- Sb(0001) on Li2O(111) (antifluorite structure): ML-r2SCAN+rVV10 with HSE06 band edges Ec − EF at the interface 5.43 eV
- monoclinic Y2Mg2CaN4 [Cm]: ML-hybrid DFT (HSE06) predicted VBM–CBM gap 2.49 eV
- triclinic PSO4F [P-1]: ML-r2SCAN+U formation enthalpy -1.91 eV/atom
- triclinic Ta3YO9 [P1]: ML-hybrid DFT (HSE06) static dielectric constant 47.6
- tetragonal FeCoMg2LiS5 [P4/mnc]: ML-r2SCAN and r2SCAN+rVV10 electronic contribution to the dielectric constant 6.23
- Zr3Pt4Si4 [Immm]: ML-DFT (r2SCAN) plasma energy 1.83 eV
- orthorhombic MgBO2F [Pca21], (210)-oriented surface, from the bulk band edges: ML-hybrid DFT (HSE06) ionization energy 8.65 eV
- Co4As2P [I-43d], (110) surface: ML-RPBE DFT-RPBE adsorption energy E_ads of O 0.48 eV
- tetragonal RhCo2Nb [P4/mmm]: ML-DFT (r2SCAN) modulus of rigidity 110 GPa
- amorphous scandium silicon oxide (Sc0.62Si0.38O1.69): ML-DFT (r2SCAN) (remark: a learned potential made the glass) predicted electronic band gap taking tail states into account 4.27 eV
- hexagonal Ta4C2AsP [P-6m2], (10-11)-oriented surface: an ML model of the study of adsorption in HSE06 (starting from r2SCAN's structures) E_ads(O) from HSE06 -1.63 eV
- TiPd2Pt9 [P4/mmm]: ML-DFT (r2SCAN) bulk modulus 251 GPa